Estimated by a model fitted to DFT

With ML-HSE06, we obtain for carbon migration by the vacancy mechanism in ZnTe [F-43m] (zinc-blende, on Te's site, paired with a vacancy of Te, charge 0) a diffusion barrier of 1.9 eV. With surrogate r2SCAN, we obtain for P_O with a neighbouring V_O with charge +1 in HfO2 [P21/c] (monoclinic) an energy barrier for diffusion (excluding formation) of 2.55 eV. With estimated r2SCAN, we obtain for the +3 state of N on Si moving with a neighbouring V_Si in SiC (3C) a migration barrier of 5.96 eV. With surrogate r2SCAN, we obtain for interstitial Cr diffusion in C [Fd-3m] (diamond-cubic, charge 0) a migration barrier of 2.31 eV.